Predictions of a model fitted to DFT for real and hypothetical materials:

When IrS (Fm-3m) is calculated with ML-GGA-PBEsol, the ρ(300 K) is 17.0 μΩ·cm.
When ZrVS4 (C2/m) is calculated with ML-r²SCAN, the unscreened plasma frequency is 1.58 eV.
When a-Zn-Sn-In-O (cation ratio Zn:Sn:In = 44:29:27) is calculated with ML-r2SCAN+rVV10 (remark: a learned potential made the glass), the E is 110 GPa.
When a dilute Nb impurity in Bi-II is calculated with ML-r2SCAN+rVV10, the solution energy relative to the elemental solute is 2.03 eV.
We ran ML-r2SCAN+rVV10 on Li5GeTe6 (P-6) and found that its unscreened plasma frequency is 3.89 eV.
When the interface of Ga0.4375Al0.5625N with Zn0.9375Mg0.0625O, coherently strained to (0001)-oriented ZnO is calculated with ML-HSE06 with spin–orbit coupling (remark: this method failed a lab check), the electron barrier from the first layer into the second layer is -0.90 eV.
When amorphous titanium lanthanum silicon zirconium oxide (La/(Ti+La+Si+Zr) = 0.27, Si/(Ti+La+Si+Zr) = 0.17, Zr/(Ti+La+Si+Zr) = 0.11) is calculated with ML-r2SCAN+rVV10 (remark: a learned potential made the glass), the E is 99 GPa.
We ran ML-HSE on antisite cadmium on the barium sublattice in BaCd(NO2)3 (P4) (remark: further charges may be stable) and found that its (0/1-) thermodynamic transition level above the valence band edge is 3.21 eV.
We ran ML-r²SCAN on Hf3S (Cmcm) and found that its ρ(300 K) is 55 μΩ·cm.
When MgY3(1 1 1) surface (Cmcm) is calculated with ML-r²SCAN, the surface energy is 1.01 J/m².
When C6H12Cd2 (Ama2) is calculated with ML-HSE, the estimated energy gap is 4.20 eV.
When amorphous lanthanum gallium oxide (La0.53Ga0.47O1.5) is calculated with ML-r2SCAN with HSE06's shift (remark: a learned potential made the glass; this method failed a lab check), the estimated Tauc optical gap is 4.70 eV.
We ran ML-r²SCAN on the neutral tellurium vacancy in BaNi2Te4 (I4/mmm) (Te-rich limit) and found that its defect formation enthalpy ΔH_f is 0.97 eV.
When ZnTe/Hg0.0625Cd0.9375S0.25Se0.75 on Zn0.75Cd0.25Te(001) is calculated with ML-HSE06 with spin–orbit coupling (remark: this method failed a lab check), the hole barrier from the first layer into the second layer is 0.77 eV.
We ran ML-r2SCAN+rVV10 on P31c Si3N4 (10-10) on a Pm-3m ScAl3 (111) substrate (remark: this method failed a lab check) and found that its interfacial work of separation is 2.56 J/m².
When the interface of Ge0.71875Si0.28125 with Ge0.8125Si0.1875, coherently strained to (110)-oriented Si is calculated with ML-HSE06 with spin–orbit coupling (remark: this method failed a lab check), the electron barrier from the first layer into the second layer is 0.00 eV.